Estimates for ideal, clean interfaces

Formula  Method  Remark  Work of separation [J/m²]
monoclinic Ni3Sn4(100) on top of anti-PbCl2-type cesium sulfide (100)  ML-predicted r2SCAN+rVV10  this method failed a lab check: work of separation  0.67
cubic cobalt monosilicide (111) on top of hexagonal zirconium(10-11)  ML-predicted r2SCAN+rVV10  -  4.65
1T-PdTe2(0001) on top of tetragonal tantalum arsenide (001)  ML-predicted r2SCAN+rVV10  -  2.41
tetragonal neodymium oxybromide (001) on top of perovskite praseodymium scandate (101)  ML-predicted r2SCAN+rVV10  -  0.61
tetragonal barium trisulfide (001) on top of triclinic calcium pyrovanadate (100)  ML-predicted r2SCAN+rVV10  -  0.69
hexagonal dihafnium sulfide (10-12) on top of B27-TiB(001)  ML-predicted r2SCAN+rVV10  -  3.67
monoclinic titanium monoxide (20-1) on top of cubic germanium telluride (100)  ML-predicted r2SCAN+rVV10  this method failed a lab check: work of separation  1.7
P63/mmc Be(0001) on Fddd Ag2SeO4(001)  ML-predicted r2SCAN+rVV10  this method failed a lab check: work of separation  4.01
orthorhombic Ag2BaSnS4(010) on top of hexagonal SrIn2P2(0001)  ML-predicted r2SCAN+rVV10  -  1.19
F-43m InAs(110) on P63/mmc BN(0001)  ML-predicted r2SCAN+rVV10  -  0.26
body-centered tetragonal indium(001) on top of cubic HfRu(111)  ML-predicted r2SCAN+rVV10  -  3.32
cubic titanium nitride (100) on top of C15 NdMg2(110)  ML-predicted r2SCAN+rVV10  -  1.59